Estimates from a network trained on simulations for materials that may not exist (not simulated directly)

With ML-DD-r²SCANH with spin-orbit coupling, we obtain for ScNbMoO7 [Cm] an excess of the least direct gap over the band gap by DD-r2SCANH of 0.171 eV. Calculations on Sr3La7Mg4Sc5Ru3 [Cmcm] with ML-r2SCAN yield an interband ε2 (0.75 eV) of 52. Calculations on the CaTe(100)/hexagonal GaN(101̄0) interface with ML-r²SCAN+rVV10 yield an interface dipole of -0.54 eV. Calculations on C₅H₄AgF₃N₂O₃S [C2/c, no. 15] with ML-r²SCAN with spin–orbit coupling yield a conduction spin splitting coefficient α of 0.0000 eV Å.